These calculated values have been blurred a little, so none is exact

According to approximate HSE, a C$_\text{O}$-V$_\text{O}$ pair in monoclinic ZrO$_{2}$ [P2$_{1}$/c, #14] (remark: C_O–v_O(+6) may not be converged) has a (+6/0) charge transition level below the CBM of 2.94 eV.
At the approximate r²SCAN level, Ni migration by the interstitial mechanism in Si2N2O [Cmc21] (orthorhombic, charge 0) shows an energy barrier for migration along [0 0 1] of 0.5 eV.
According to approximate HSE, a B$_\text{Si}$-Ga$_\text{Si}$ pair in zinc blende Si$_{0.5}$Ge$_{0.5}$ (long-range-ordered alloy) (remark: B_Si–Ga_Si(-2) can rearrange into a lower defect; B_Si(-1) can rearrange into a lower defect) has a pairing energy for (B$_\text{Si}$–Ga$_\text{Si}$)[−2] formed from B$_\text{Si}$[−1] + Ga$_\text{Si}$[−1] (positive = bound) of -0.44 eV.
According to approximate HSE, Ga on Al's site next to N on O's site in θ-Al2O3 [C2/m] has a (+1/0) charge transition level above the VBM of 1.75 eV.
At the approximate HSE level, a S$_\text{N}$-N$_\text{i}$ pair in wurtzite GaN [P6$_{3}$mc, #186] (remark: the host may rearrange around S_N–N_i(+2)) shows a pairing energy for (S$_\text{N}$–N$_\text{i}$)[+2] formed from S$_\text{N}$[+1] + N$_\text{i}$[+1] (positive = bound) of -2.34 eV.
At the approximate HSE level, a C$_\text{B}$-C$_\text{B}$ pair in hexagonal BN shows a (+1/0) charge transition level above the VBM of 3.73 eV.
At the approximate HSE level, Ge on Al's site next to Ti on Al's site in wurtzite AlN [P63mc] shows a pairing energy for neutral pair from neutral constituents (positive = bound) of 1.13 eV.
According to approximate HSE, a B$_\text{Si}$-Zr$_\text{Si}$ pair in alpha-quartz SiO$_{2}$ has a pairing energy for neutral pair from neutral constituents (positive = bound) of 0.29 eV.
At the approximate HSE level, C on N's site next to Mg on Si's site in beta-Si3N4 [P63/m] (remark: C_N–Mg_Si can rearrange into a lower defect) shows a (−1/−2) charge transition level above the VBM of 2.19 eV.
At the approximate HSE level, Ca$_\text{In}$ in bixbyite In$_{2}$O$_{3}$ (remark: the host may rearrange around Ca_In(+1)) shows a (+1/0) charge transition level above the VBM of 0.72 eV.
According to approximate HSE, a Cl$_\text{O}$-V$_\text{O}$ pair in cuprite Cu$_{2}$O has a pairing energy for neutral pair from neutral constituents (positive = bound) of 0.81 eV.
According to approximate HSE, a Ga$_\text{Si}$-P$_\text{C}$ pair in 4H-SiC [P6$_{3}$mc, #186] (remark: at or just beyond a band edge in HSE06) has a (+1/0) charge transition level above the VBM of -0.6 eV.
According to approximate HSE, diffusion of interstitial Si in zinc blende InP (2+ charge state) has a migration barrier for 3D diffusion of 1.4 eV.
At the approximate r²SCAN level, diffusion of interstitial He in bulk 2H-WSe$_{2}$ (neutral charge state) shows a migration barrier in the (0 0 1) plane of 0.77 eV.
At the approximate HSE level, a Mg$_\text{Ga}$-Mg$_\text{Ga}$ pair in beta-Ga$_{2}$O$_{3}$ [C2/m, #12] shows a pairing energy for (Mg$_\text{Ga}$–Mg$_\text{Ga}$)[−2] formed from Mg$_\text{Ga}$[−1] + Mg$_\text{Ga}$[−1] (positive = bound) of -0.22 eV.
According to approximate HSE, a N$_\text{O}$-Si$_\text{Ga}$ pair in ZnGaInO$_{4}$ [P2/m, #10] (long-range-ordered alloy) (remark: N_O(+5) may not be converged) has a pairing energy for E$_{F}$ at the VBM (positive = bound) of -2.61 eV.
At the approximate HSE level, an Al$_\text{Si}$-F$_\text{O}$ pair in zircon (ZrSiO$_{4}$) shows a pairing energy for (Al$_\text{Si}$–F$_\text{O}$)[+1] formed from Al$_\text{Si}$[0] + F$_\text{O}$[+1] (positive = bound) of 0.88 eV.
According to approximate HSE, a Ga$_\text{Sn}$-Ta$_\text{Sn}$ pair in rutile SnO$_{2}$ has a pairing energy for E$_{F}$ at the CBM (positive = bound) of 0.44 eV.
According to approximate HSE, a F$_\text{O}$-Zr$_\text{La}$ pair in hexagonal La$_{2}$O$_{3}$ (remark: a level of F_O–Zr_La(-2) may be missing) has a pairing energy for E$_{F}$ at the CBM (positive = bound) of 0.37 eV.
At the approximate HSE level, an In$_\text{Hf}$-F$_\text{i}$ pair in m-HfO$_{2}$ (remark: In_Hf–F_i can rearrange into a lower defect; F_i can rearrange into a lower defect) shows a pairing energy for (In$_\text{Hf}$–F$_\text{i}$)[−2] formed from In$_\text{Hf}$[−1] + F$_\text{i}$[−1] (positive = bound) of 0.16 eV.
At the approximate HSE level, Cu on Zn's site next to a vacancy of Zn in wurtzite ZnO [P63mc] shows a pairing energy for neutral pair from neutral constituents (positive = bound) of 0.23 eV.
According to approximate HSE, a Ge$_\text{C}$-Si$_\text{C}$ pair in C [Fd-3m, #227] has a pairing energy for E$_{F}$ at midgap (positive = bound) of -2.65 eV.
At the approximate HSE level, an Al$_\text{Hf}$-La$_\text{Hf}$ pair in ordered Hf$_{0.5}$Zr$_{0.5}$O$_{2}$ [Pc, #7] (long-range-ordered alloy) (remark: the host may rearrange around Al_Hf–La_Hf(+1); the host may rearrange around Al_Hf–La_Hf(0)) shows a (+1/0) charge transition level above the VBM of 0.45 eV.
According to approximate HSE, a Li$_\text{Be}$-V$_\text{Be}$ pair in wurtzite BeO [P6$_{3}$mc, #186] (remark: Li_Be–v_Be(+1) can rearrange into a lower defect; Li_Be–v_Be can rearrange into a lower defect) has a pairing energy for (Li$_\text{Be}$–V$_\text{Be}$)[+1] formed from Li$_\text{Be}$[0] + V$_\text{Be}$[+1] (positive = bound) of 0.32 eV.
At the approximate HSE level, In migration by the interstitial mechanism in CdTe [F-43m] (zinc-blende, charge +3) (remark: In r2SCAN a form with the displaced host atom further from the guest, or the host further rearranged, lies up to 0.6 eV below the lowest compact form) shows a migration barrier for 3D diffusion of 1.38 eV.
According to approximate HSE, a H$_\text{i}$-H$_\text{i}$ pair in α-SnO [P4/nmm, #129] has a pairing energy for neutral pair from neutral constituents (positive = bound) of 1.33 eV.
At the approximate r²SCAN level, diffusion of interstitial Hf in zinc blende GaSb (1+ charge state, unpaired electrons: 3) (remark: If the spin changes on the way, to 1 unpaired electrons, the barrier in r2SCAN could be as low as 1.19 eV) shows a migration barrier for 3D diffusion of 1.29 eV.
At the approximate HSE level, an In$_\text{Ge}$-Li$_\text{i}$ pair in diamond-cubic Ge shows a pairing energy for neutral pair from neutral constituents (positive = bound) of 0.96 eV.
According to approximate r²SCAN, diffusion of interstitial He in fcc Au (remark: The final single points moved r2SCAN's barrier by -0.08 eV, so it depends on the k-points, or on which electronic state a run finds) has a migration barrier for 3D diffusion of 0.63 eV.
According to approximate r²SCAN, Al-vacancy-assisted migration of Al-site Sn in zinc blende AlAs (2- charge state) has a migration barrier for 3D diffusion of 2.31 eV.
According to approximate r²SCAN, diffusion of interstitial Hf in bixbyite Y$_{2}$O$_{3}$ (4+ charge state) (remark: r2SCAN's barrier changed by -0.49 eV from the smaller supercell to the larger, so it may not be converged in the cell's size; In r2SCAN a form with the displaced host atom further from the guest, or the host further rearranged, lies up to 0.4 eV below the lowest compact form) has a migration barrier for 3D diffusion of 1.98 eV.
According to approximate HSE, S on As's site next to Si on Ga's site in zinc-blende GaAs [F-43m] has a (+1/0) charge transition level above the VBM of 1.14 eV.